Estimated by a model fitted to DFT

compound	case	theory	binding energy of the -1 complex [eV]
monoclinic HfO2	Re occupying one Hf site paired with Se at a site normally held by O at nearest-neighbour distance	ML-predicted HSE06	1.09